Properties predicted by machine learning for real and hypothetical materials (not calculations)

In0.5625Ga0.4375P/GaSb on GaSb(001) by ML-HSE06+SOC (remark: this method failed a lab check) => electron barrier from the first layer into the second 0.47 eV